# Output of a DFT surrogate for materials that may not exist (not simulated directly)

* YRh2/ZnS(110) stack: ML-r2SCAN with HSE06 band edges (remark: this method failed a lab check) hole barrier 2.33 eV
* Zr2Pd on ZnS(001): ML-r2SCAN with HSE06 band edges (remark: this method failed a lab check) hole barrier 2.44 eV